Surrogate-model predictions (not simulated directly).

Calculations on ZrPd3 on CdTe(001) with ML-r2SCAN with HSE06 band edges (remark: this method failed a lab check) yield a φBn of 0.5 eV.
With ML-r2SCAN with HSE06 band edges, we obtain for VPt2/AlGaN2 (10-10) (remark: this method failed a lab check) a φBn of 1.9 eV.